Machine-learning estimates, not calculations

| Compound | Theory | Remark | Interfacial work of separation [J m⁻²] |
|---|---|---|---|
| NbN(10-10) (P-6m2) on NiO(100) (Fm-3m) | surrogate r²SCAN+rVV10 | this method failed a lab check: work of separation | 2.49 |
| BaNb7O9(001) (P4/mmm) on Ba2ZnN2(001) (I4/mmm) | surrogate r²SCAN+rVV10 | this method failed a lab check: work of separation | 2.74 |
| P42/nmc HfO2(001) on R-3m MgCN2(01-12) | surrogate r²SCAN+rVV10 | - | 0.91 |
| ScGe2(010) (Cmcm) on LuS(100) (Fm-3m) | surrogate r²SCAN+rVV10 | - | 2.72 |
| Ta2N(0001) (P-31m) on Ba5Sb4(201) (Cmce) | surrogate r²SCAN+rVV10 | this method failed a lab check: work of separation | 2.21 |
| C2/c Cu6Sn5(100) on Pm-3m ScPt(110) | surrogate r²SCAN+rVV10 | - | 2.08 |
| HfTe3(001) (P21/m) on FeAs2(101) (Pnnm) | surrogate r²SCAN+rVV10 | this method failed a lab check: work of separation | 0.92 |
| Pd2Ge(11-21) (P-62m) on BeSiN2(100) (Pna21) | surrogate r²SCAN+rVV10 | this method failed a lab check: work of separation | 2.3 |
| Nb(110) (Im-3m) on LiB3O5(100) (Pna21) | surrogate r²SCAN+rVV10 | this method failed a lab check: work of separation | 1.09 |
| Al(111) in contact with N-terminated MoN(11−20) | surrogate r²SCAN+rVV10 | this method has passed no lab check, and failed one on pairs that react | 2.02 |
| Tb(0001) (P63/mmc) on Pa(110) (I4/mmm) | surrogate r²SCAN+rVV10 | - | 3.07 |
| AlTi4N3(0001) (P63/mmc) on BaSi2O5(100) (Pnma) | surrogate r²SCAN+rVV10 | this method failed a lab check: work of separation | 0.34 |